Machine-learning estimates, not calculations

formula & space group & system & method & result \\
\hline
HfO2 & Pca21 & Si occupying one Hf site as a nearest neighbour of C at a site normally held by Hf & ML-HSE06 & binding energy (positive if they attract) (C_Hf(+3) + Si_Hf(+1) → C_Hf–Si_Hf(+4)) 0.95 eV \\
wurtzite GaN & - & Ga_i defect immediately neighbouring F at a site normally held by N & estimated HSE06 & stabilization energy of the pair in F_N(0) + Ga_i(+1) + 2 e⁻ → F_N–Ga_i(-1) 2.03 eV \\
4H-SiC & - & Li_C substitutional defect and F occupying one Si site side by side & estimated HSE06 & complex binding energy with E_F at the conduction band's bottom 2.78 eV \\
α-Al2O3 & R-3c & Li on Al's site next to interstitial Li & ML-predicted HSE06 & binding energy, neutral complex from neutral partners 7.98 eV \\
monoclinic ZrO2 & - & F_O-S_O pair & ML-predicted HSE06 & association energy for F_O(+1) + S_O(+2) → F_O–S_O(+3) -0.11 eV \\
β-Ga2O3 & - & C on O's site next to interstitial O & surrogate HSE06 & binding energy with pair and constituents neutral 2.03 eV \\